Surrogate-model predictions

crystal & method & work of separation [J/m²] \\
\hline
MoP(10-10)/Tc(10-11) & estimated r2SCAN+rVV10 & 4.45 \\
F-43m GaAs(111)B on P-3m1 AgScSe2(0001) & estimated r2SCAN+rVV10 & 1.34 \\